| formula | space group | method | imaginary part of the relative permittivity at 633 nm |
|---|---|---|---|
| CaZn2 | P63/mmc | ML-r2SCAN | 19.1 |